Machine-learning estimates, not calculations

[surrogate r²SCAN+rVV10] platinum manganese (101)/silicon(100) interface (remark: this method failed a lab check: work of separation): ideal work of separation = 2.82 J/m²
[surrogate r²SCAN+rVV10] trinickel diselenide (10-11)/barium orthovanadate (0001) interface (remark: this method failed a lab check: work of separation): ideal work of separation = 0.34 J/m²
[surrogate r²SCAN+rVV10] cesium sulfide (001)/bismuth metasilicate (100) interface: ideal work of separation = 0.91 J/m²
[surrogate r²SCAN+rVV10] niobium tetratelluride (111)/gallium fluoride (0001) interface (remark: this method failed a lab check: work of separation): ideal work of separation = 0.73 J/m²
[surrogate r²SCAN+rVV10] tungsten diphosphide (010)/nickel antimonide (10-10) interface: ideal work of separation = 1.76 J/m²
[surrogate r²SCAN+rVV10] P21/c Ba3P14(010) on Pnma GdScO3(100): ideal work of separation = 0.67 J/m²
[surrogate r²SCAN+rVV10] Fm-3m Pb(110) on R-3m CuGaO2(01-12) (remark: this method failed a lab check: work of separation): ideal work of separation = 0.64 J/m²
[surrogate r²SCAN+rVV10] titanium(10-10)/YGe3(010) interface: ideal work of separation = 4.18 J/m²
[surrogate r²SCAN+rVV10] Sr(111) on Mo-ended MoB2(0001) (rhombohedral MoB2 structure) (remark: this method has passed no lab check, and failed one on pairs that react): ideal work of separation = 2.06 J/m²
[surrogate r²SCAN+rVV10] I4/mmm HfH2(101) on Fm-3m NaH(100) (remark: this method failed a lab check: work of separation): ideal work of separation = 0.83 J/m²
[surrogate r²SCAN+rVV10] ruthenium(0001) on top of W-terminated tungsten carbide (0001) (remark: this method has passed no lab check, and failed one on pairs that react): ideal work of separation = 6.07 J/m²
[surrogate r²SCAN+rVV10] copper diselenide (010)/CaZn2As2(0001) interface (remark: this method failed a lab check: work of separation): ideal work of separation = 0.58 J/m²
[surrogate r²SCAN+rVV10] strontium hafnate (010)/silver aluminum sulfide (101) interface: ideal work of separation = 1.48 J/m²
[surrogate r²SCAN+rVV10] magnesium tungstate (010)/cesium lead fluoride (110) interface: ideal work of separation = 0.74 J/m²
[surrogate r²SCAN+rVV10] nickel monosilicide (001)/cadmium chloride (0001) interface (remark: this method failed a lab check: work of separation): ideal work of separation = 0.24 J/m²
[surrogate r²SCAN+rVV10] platinum diphosphide (100)/copper(I) bromide (110) interface: ideal work of separation = 0.87 J/m²